Rough figures, taken from calculations and perturbed at random

When a complex of a single In atom replacing Hf and a single Ta atom replacing Hf at nearest-neighbour separation in monoclinic HfO2 is calculated with approximate HSE06, the transition level above valence band (-1/-2) is 4.98 eV.

When Si on Ga's site next to Zn on Ga's site in monoclinic Ga2O3 is calculated with approximate HSE06, the neutral-state association energy is 2.84 eV.

We ran approximate HSE06 on interstitial Co in the +3 charge state in HfZrO4 (ordered ferroelectric) (remark: At the highest saddle the closed shell isn't the lowest electronic state; If the spin changes on the way, to 2 unpaired electrons, the barrier in r2SCAN in the smaller cell could be as low as 3.18 eV; If the spin changes on the way, to 4 unpaired electrons, the barrier in r2SCAN could be as low as 2.86 eV; If the spin changes on the way, to 4 unpaired electrons, the barrier in HSE06 could be as low as 2.88 eV) and found that its migration barrier (along [1 0 0]) is 4.01 eV.

We ran approximate HSE06 on a nearest-neighbor pair of antimony replacing a silicon atom and platinum at a silicon site in silicon (remark: at or just beyond a band edge in HSE06) and found that its E_C − ε(+2/+1) is 1.1 eV.

When Sc at a site normally held by Al paired with the Ga-on-Al substitution at nearest-neighbour distance in wurtzite AlN is calculated with approximate HSE06, the neutral-state association energy is -0.32 eV.

When Ge on La's site next to Zr on La's site in hexagonal La2O3 is calculated with approximate HSE06 (remark: Ge_La–Zr_La(0) has rearranged away from the named sites; the host may rearrange around Ge_La–Zr_La(0)), the ε(0/-2) − E_V is 4.62 eV.

We ran approximate HSE06 on the Be_Si-P_C pair in 4H-SiC (P63mc) and found that its +1/0 level, VBM-referenced is -0.01 eV.